# Learned estimates of DFT results (not simulated directly)

When Sr3Cr2S6 in R-3c, no. 167 is calculated with ML-r2SCAN+rVV10, the average electron effective mass is 3.1 m_0.